Surrogate-model predictions

* CaMnIr2O6 [C2/c], (11-1) surface: ML-r2SCAN ionisation energy 4.3 eV
* Nb₂O₅ [P6₃/mmc], (20-23)-oriented surface: ML-r2SCAN ionisation energy 7.5 eV
* BaCaGe [Pnma], (100)-oriented surface: ML-r2SCAN ionisation energy 1.9 eV
* AgAu4I4Cl [I212121], (211) surface: ML-r2SCAN ionisation energy 6.1 eV
* WS2 [P63/mmc], (10-12) surface: ML-r2SCAN+D4 ionisation energy 5.3 eV
* Cs₂Rb₂TiO₄ [P-1], (101)-oriented surface: ML-r2SCAN ionisation energy 2.8 eV
* Na₄OCl₂ [I4/mmm], (001)-oriented surface: ML-r2SCAN+D4 ionisation energy 4.3 eV
* CaGaGeH [P3m1], (11-20)-oriented surface: ML-r2SCAN+rVV10 ionisation energy 4.2 eV